ML-DFT (r2SCAN) predicts that scandium zirconate in P1, No. 1 (300 K) has a four phonon percent of heat carrying phonons scattering of 14.
ML-HSE06 + spin-orbit coupling predicts that MgS/Si0.59375Ge0.40625 on a (001) GaAs0.3125P0.6875 substrate has a predicted second layer's gap of 1.1 eV.